Surrogate-model predictions for possibly hypothetical materials.

ML-r2SCAN run on cobalt containing dissolved sulfur at 600 kelvin finished: grain boundary segregation free energy = -1.05 eV
ML-r2SCAN run on platinum containing dissolved mercury at 550 kelvin finished: grain boundary segregation free energy = -0.35 eV